These calculated values have been blurred a little, so none is exact

Within approximate HSE06, lanthanum interstitial migration in polar orthorhombic hafnium(IV) oxide (#29) (triply positive) (remark: In r2SCAN a form with the displaced host atom further from the guest, or the host further rearranged, lies up to 0.3 eV below the lowest compact form; The r2SCAN search in 96 sites also met a path whose top is at only about 2.9 eV) is found to have an E_m along [0 0 1] of 3.6 eV. Within approximate HSE06, the complex formed by boron at the silicon position and germanium at the silicon position in 4H-carborundum is found to have an association energy for B_Si^0 + Ge_Si^0 ⇌ (B_Si-Ge_Si)^0 (positive if bound) of -0.03 eV.